| compound | symmetry | theory | plasma energy [eV] |
|---|---|---|---|
| CrCo$_{5}$Pt$_{6}$ | Immm, #71 | ML-r2SCAN | 4.72 |
| Zr$_{9}$VCd$_{6}$B$_{13}$ | Fmmm, #69 | ML-r2SCAN+rVV10 | 2.75 |